## MnScSi2 [Pmmn]
ML-DFT (r2SCAN) results
predicted bandgap: 0.00 eV

## amorphous Ta55Al41B4 oxynitride with 12% N
ML-r2SCAN+rVV10 results
remark: a learned potential made the glass
density (d): 6.40 g/cm3

## Ga10Cu2P2Rh(100) surface [P4/mmm]
ML-DFT (r2SCAN) results
WF: 4.44 eV

## AgBiGd [P-62m], Ag–Bi exchange defect, charge: 0
ML-DFT (r2SCAN) results
ΔE for site exchange of a nearby atom pair: 1.64 eV

## Ir2Rh4Y3 [C2/m]
ML-DFT (r2SCAN) results
plasma frequency ωp: 2.98 eV

## InU4Zr4P8(10-17) surface [R3m]
ML-DFT (r2SCAN) results
oxygen adsorption energy calculated with the r²SCAN functional: -2.11 eV

## Be contact on 6H-SiC (000-1)
ML-r2SCAN with HSE06 band edges results
remark: this method failed a lab check
n-type Schottky barrier: 1.78 eV

## crystalline NbTaN2 deposited on HfO2, interfacial oxygen 7 nm⁻²
ML-DFT (r2SCAN) results
remark: a learned potential made the glass; this method failed a lab check
gate electrode EWF: 5.27 eV